Estimated by a model fitted to DFT

## Pnma Cr3C2(001) on a Pmmn Cu3Sn(001) substrate
estimated r²SCAN+rVV10 results
work of separation: 3.05 J/m²